Approximate values from a learned model for known or invented materials (not simulated directly):

formula; space group; system; functional; remark; result
TlTa4V2C2S8; P-3m1, trigonal; -; ML-r²SCAN; -; incompressibility 47 GPa
R-3 ZnTiO3(0001)/P6_3/mmc Ti2AlC(0001) stack; -; -; ML-r²SCAN+rVV10; this method failed a lab check; interfacial work of separation 3.1 J m-2
CsAg2S2; I4/mmm, tetragonal; (111) slab; ML-r²SCAN; -; vacuum work function 4.2 eV
InZrSbO6; P4_2nm, tetragonal; (110) slab; ML-r²SCAN; -; E_vac − E_VBM 7.5 eV
ordered Y4Si0.5Ge0.5Te3; Cc, monoclinic; -; ML-r²SCAN+rVV10; -; incompressibility 64 GPa
CaRhGa6; P4/mmm; (110) surface; ML-r²SCAN; -; vacuum work function 4.1 eV
Sr4MnTi3O12; C2/c, monoclinic; -; ML-HSE06; -; high-frequency dielectric constant 5.4
K4MgP14; P-1, triclinic; point defect Sb_K; ML-HSE06; further charges may be stable; (+/0) donor level above the valence band 1.0 eV
Fe0.92Bi0.08 metallic glass; -; -; ML-r²SCAN; "a learned potential made the glass; the modulus is about 15% above a fully relaxed glass's"; Young's modulus of elasticity 117 GPa
Sr2LiNb2CdO10; P4mm, tetragonal; -; ML-r²SCAN; -; incompressibility 97 GPa
R-3m KYS2(0001) on F-43m ZnS(100); -; -; ML-r²SCAN+rVV10 with HSE06 band edges; -; valence-band offset (film minus the substrate) 0.7 eV
film of P6/mmm La10Si8O3(10-10) on P2_1/c SrBiO3(010); -; -; ML-r²SCAN+rVV10 with HSE06 band edges; this method failed a lab check; barrier height ΦBn -0.1 eV
Ti4AlGa6C; I4/mcm, tetragonal; (332) slab; ML-r²SCAN; -; vacuum work function 4.2 eV
Cs17TeI12N8; P3m1, trigonal; (02-21) slab, from the bulk band edges; ML-HSE06; -; E_vac − E_VBM 3.7 eV
Sr2PtO3; Immm, orthorhombic; (001) slab; ML-r²SCAN; -; surface energy γ 0.7 J m-2
ZrCr5B4W; P2/m, monoclinic; -; ML-r²SCAN; -; Drude plasma energy ħΩ_p 2.6 eV
Ge8Y7As8ZrSe32; C2/m, monoclinic; -; ML-r²SCAN; -; estimated bandgap energy 0.0 eV
ZrNi4Cd; F-43m, cubic; -; ML-r²SCAN; -; Drude plasma energy ħΩ_p 3.1 eV
I4/mcm V5Si3(100)/R3c LiTaO3(11-20) stack; -; -; ML-r²SCAN+rVV10; this method failed a lab check; interfacial work of separation 2.5 J m-2
amorphous Ca2Lu2O5 on 4H-SiC; -; -; ML-r²SCAN with hybrid band edges; "a learned potential made the glass; this method failed a lab check"; CBO (barrier for electrons) -0.4 eV
corundum-type Ga2O3(11−20) covered by Nb(110); -; -; ML-r²SCAN+rVV10 with HSE06 band edges; -; barrier height ΦBn 0.3 eV
W3As4Se12; P1, triclinic; -; ML-r²SCAN; -; r2SCAN-calculated ε_inf 10
Cu2Al2TeS3; C2; Sm on Cu's site; ML-r²SCAN with HSE06 band edges; "further charges may be stable; 4f levels left out"; (+/0) donor level above the valence band 1.7 eV
crystalline W3MoC4 electrode on amorphous HfO2, with 7 interfacial O atoms per nm²; -; -; ML-r²SCAN; a learned potential made the glass; unrelaxed work of adhesion 2.6 J m-2
Sr3Mg4GeH12Br4; P21/c; -; ML-HSEsol; -; estimated bandgap energy 3.8 eV
ZrRhB4; Cmmm, orthorhombic; -; ML-r²SCAN; -; ΔEf -0.6 eV/atom
ZnB2SeS3; P1; -; ML-r²SCAN; -; static dielectric constant κ 9
Sr25VSn4O35; P-1, triclinic; (010) slab, from the bulk band edges; ML-r²SCAN; -; E_vac − E_VBM 2.7 eV
crystalline Ti3RuC4 electrode on amorphous Al2O3; -; -; ML-r²SCAN; "a learned potential made the glass; this method failed a lab check"; effective gate work function φm,eff 4.5 eV
CaSnI4; P2/m, monoclinic; -; ML-r²SCAN+D4; -; ΔEf -1.2 eV/atom
Sc3Os4Rh; Im-3m; (321) surface; ML-r²SCAN; -; surface energy γ 2.3 J m-2
ML WSSe (Se side down) in contact with Hf(0001); -; -; ML-r²SCAN+rVV10; -; rigid work of separation 1.7 J m-2